Surrogate-model predictions

ML-r2SCAN+rVV10 gives YbHg(110) (Pm3̄m)/Ca₂PI(0001) (R3̄m) (remark: this method failed a lab check: work of separation) a work of separation of 0.43 J/m².

ML-r2SCAN+rVV10 predicts that neodymium monosulfide (100) (Fm3̄m)/copper(I) sulfide (101) (P4₃2₁2) (remark: this method failed a lab check: work of separation) has a work of separation of 1.23 J/m².